All values below are estimates from a machine-learned model of what the named method would give, not calculations or measurements. Some random noise has been added.

Result for the complex formed by a Hf-on-Si substitution and a Zr-on-Ge substitution in zincblende Si0.5Ge0.5 (ordered alloy), ML-HSE06 hybrid DFT level, E_b (positive = bound) for neutral defects: about 2.0 eV.
Using ML-HSE06 hybrid DFT, we find that the binding energy (positive if they attract) (between neutral defects) for Bi on O's site next to interstitial Au in alpha-quartz GeO2 (P3121) is 0.9 eV.
Question: For a Nb interstitial next to an O vacancy in bixbyite In₂O₃, what is the association energy for neutral pair from neutral constituents (energy cost of separating the pair) in ML-HSE06 hybrid DFT? Answer: about 0.5 eV.
For a single Ru interstitial located at the Ge(110)/TiNiGa boundary (remark: an idealized interface), ML-r2SCAN meta-GGA gives the interfacial dopant segregation energy as about -2.8 eV.
Property: segregation energy (dopant energy at the best interface site minus that inside the semiconductor); system: interstitial Cr at the interface between NbGe<sub>2</sub> and Ge(110) (remark: an idealized interface); ML-r2SCAN meta-GGA value: -2.58 eV.
System: a complex of a B-site vacancy and Cr in an interstitial position in hexagonal BN; functional: ML-HSE06 hybrid DFT; binding energy for neutral pair from neutral constituents (positive = bound): about 8.32 eV.
The table lists the ML-r2SCAN meta-GGA segregation energy (negative when the best interface site is more stable than a site inside the semiconductor) for a single Sb atom replacing Si at the boundary between Si(001) and a film of Nb<sub>3</sub>Pt (remark: an idealized interface) as -0.8 eV.
The table lists the ML-HSE06 hybrid DFT interstitial binding energy (relative to the existing neutral cluster and a distant neutral interstitial, positive if bound) for one Fe atom in an interstitial position added to a cluster of three Zn substituted next to a vacancy in diamond-cubic Ge (Fd-3m) as about 1.7 eV.
